ML estimates for real and hypothetical materials (not first-principles results).

We ran ML-r2SCAN+rVV10 on YScO3(100) [Pnma]/YNi2(110) [Fd-3m] (remark: this method failed a lab check) and found that its W_sep is 2.29 J/m^2.

We ran ML-r2SCAN+rVV10 on BN(110) [F-43m]/Y5Si3(10-10) [P6_3/mcm], lattice match 4 (remark: this method failed a lab check) and found that its W_sep is 1.91 J/m^2.

We ran ML-r2SCAN+rVV10 on MgO2H2(0001) [P-3m1]/CsF(100) [Fm-3m] (remark: this method failed a lab check) and found that its W_sep is 0.40 J/m^2.

When R-3 CaSnF6(01-12) on Pnma Ir2Si(010) is calculated with ML-r2SCAN+rVV10 (remark: this method failed a lab check), the W_sep is 0.72 J/m^2.

When P63/mmc Ru(10-11) on Fm-3m TmN(100), fit 2 is calculated with ML-r2SCAN+rVV10 (remark: this method failed a lab check), the W_sep is 2.30 J/m^2.

We ran ML-r2SCAN+rVV10 on I-42d CaGeN2(101) on R-3c Ga2O3(10-11), fit 3 (remark: this method failed a lab check) and found that its W_sep is 2.35 J/m^2.

When YSi2(10-11) [P6/mmm]/NdN(100) [Fm-3m] is calculated with ML-r2SCAN+rVV10 (remark: this method failed a lab check), the W_sep is 1.33 J/m^2.

We ran ML-r2SCAN+rVV10 on P63/mmc Zn(0001) on I4/mmm Ba2ZrO4(001), fit 2 (remark: this method failed a lab check) and found that its W_sep is 0.75 J/m^2.

When V3Si(100) [Pm-3n]/PtSn(10-11) [P6_3/mmc] is calculated with ML-r2SCAN+rVV10 (remark: this method failed a lab check), the W_sep is 3.71 J/m^2.

We ran ML-r2SCAN+rVV10 on BaAgSb(11-20) [P6_3/mmc]/InP(111)A [F-43m], lattice match 2 (remark: this method failed a lab check) and found that its W_sep is 1.07 J/m^2.

When Fm-3m Au(111) on Pna21 ZnGeN2(010) is calculated with ML-r2SCAN+rVV10 (remark: this method failed a lab check), the W_sep is 1.48 J/m^2.

When Nb3Se4(11-20) [P6_3/m]/K3P(0001) [P6_3/mmc] is calculated with ML-r2SCAN+rVV10 (remark: this method failed a lab check), the W_sep is 0.70 J/m^2.

We ran ML-r2SCAN+rVV10 on NiF2(100) [P4_2/mnm]/Cu3TaSe4(110) [P-43m] (remark: this method failed a lab check) and found that its W_sep is 0.58 J/m^2.

When P63/mmc NbSe2(0001) on Pm-3m SrTiO3(110) is calculated with ML-r2SCAN+rVV10 (remark: this method failed a lab check), the W_sep is 0.35 J/m^2.

We ran ML-r2SCAN+rVV10 on Ga2O3(100) [C2/m]/C(111) [Fd-3m], lattice match 3 (remark: this method failed a lab check) and found that its W_sep is 2.77 J/m^2.

When C(0001) [P6_3/mmc]/GeSe(100) [Pnma] is calculated with ML-r2SCAN+rVV10 (remark: this method failed a lab check), the W_sep is 0.33 J/m^2.

When V3Sb(110) [Pm-3n]/Ti2InN(0001) [P6_3/mmc] is calculated with ML-r2SCAN+rVV10 (remark: this method failed a lab check), the W_sep is 4.72 J/m^2.

We ran ML-r2SCAN+rVV10 on GdGaO3(001) [Pnma]/GeO2(10-10) [P3_121] (remark: this method failed a lab check) and found that its W_sep is 2.69 J/m^2.

We ran ML-r2SCAN+rVV10 on Fm-3m Rh2P(100) on P4/mmm NbIr(101) (remark: this method failed a lab check) and found that its W_sep is 5.19 J/m^2.

We ran ML-r2SCAN+rVV10 on CsPbF3(110) [Pm-3m]/CuGaSe2(110) [I-42d] (remark: this method failed a lab check) and found that its W_sep is 0.51 J/m^2.

When MgI2(0001) [P-3m1]/Ge2Sb2Te5(0001) [P-3m1] is calculated with ML-r2SCAN+rVV10 (remark: this method failed a lab check), the W_sep is 0.22 J/m^2.

When SnO2(100) [P4_2/mnm]/AgGaS2(110) [I-42d] is calculated with ML-r2SCAN+rVV10 (remark: this method failed a lab check), the W_sep is 0.80 J/m^2.

When LiI(100) [Fm-3m]/BN(0001) [P6_3/mmc] is calculated with ML-r2SCAN+rVV10 (remark: this method failed a lab check), the W_sep is 0.25 J/m^2.

We ran ML-r2SCAN+rVV10 on R-3c Al2O3(01-12) on P63/mcm Ta5N6(10-10) (remark: this method failed a lab check) and found that its W_sep is 2.90 J/m^2.

We ran ML-r2SCAN+rVV10 on F-43m ZnS(100) on Cmc21 Bi2GeO5(100) (remark: this method failed a lab check) and found that its W_sep is 1.42 J/m^2.

We ran ML-r2SCAN+rVV10 on RuAl(111) [Pm-3m]/Th(111) [Fm-3m] (remark: this method failed a lab check) and found that its W_sep is 4.54 J/m^2.

When Nb3Te4(10-10) [P6_3/m]/BaSe(100) [Fm-3m] is calculated with ML-r2SCAN+rVV10 (remark: this method failed a lab check), the W_sep is 0.67 J/m^2.

We ran ML-r2SCAN+rVV10 on NbIr(100) [P4/mmm]/Ni3Sn4(001) [C2/m] (remark: this method failed a lab check) and found that its W_sep is 3.67 J/m^2.

When Tm(0001) [P6_3/mmc]/CdSnAs2(110) [I-42d] is calculated with ML-r2SCAN+rVV10 (remark: this method failed a lab check), the W_sep is 2.59 J/m^2.

We ran ML-r2SCAN+rVV10 on Ta(100) [Im-3m]/MgPdF6(01-12) [R-3] (remark: this method failed a lab check) and found that its W_sep is 6.15 J/m^2.

We ran ML-r2SCAN+rVV10 on Gd3BiO3(100) [C2/m]/CuInSe2(110) [I-42d] (remark: this method failed a lab check) and found that its W_sep is 1.10 J/m^2.

When Pt6Si5(001) [P2_1/m]/AgInSe2(101) [I-42d] is calculated with ML-r2SCAN+rVV10 (remark: this method failed a lab check), the W_sep is 1.45 J/m^2.